Surrogate-model predictions

1. HfO2 [Pca21], complex of a N_O substitution and substitutional N on the O sublattice: ML-predicted HSE06 defect-pair binding energy for N_O(+1) + N_O(+2) → N_O–N_O(+3) 3.03 eV
2. 4H-SiC, Ga on Si's site next to Ta on C's site: estimated HSE06 (remark: shallow levels aren't counted) location of ε(+1/0) above the valence band edge 1 eV